# Learned estimates of DFT results for possibly hypothetical materials (not first-principles results)

When BaCa9MnVO12 [P4] is calculated with ML-DFT (r2SCAN), the hole effective mass along c is 17.6 m_e.